Estimated by a model fitted to DFT

## orthorhombic Si2N2O, complex of substitutional Se on the O sublattice and a N vacancy
ML-HSE06 results
neutral complex dissociation energy: 0.95 eV